Approximate values: calculated results with some random noise added.

If approximate HSE is used for C incorporated on the O sublattice complexed with Y incorporated on the Zr sublattice in ordered Hf0.5Zr0.5O2 (Pc, monoclinic, long-range-ordered alloy) (remark: the host may rearrange around C_O–Y_Zr(+3)), the resulting metastable transition level below conduction band (+4/+3) is 3.20 eV.
The approximate r²SCAN unrelaxed work of separation for a Ti3Pt/a-ZrO2 stack (remark: a learned potential made the glass) is 4.09 J/m².
For Bi on Ge's site next to Sn on Ge's site in diamond-cubic Ge (Fd-3m), we find the approximate HSE binding energy (positive if they attract) (between neutral defects) to be -0.17 eV.
For reference, the approximate r2SCAN with hybrid band edges electron barrier for an a-Si0.6Sc0.4O1.8 gate dielectric on 4H-SiC (remark: a learned potential made the glass; this method failed a lab check: barrier for electrons) is 2.0 eV.
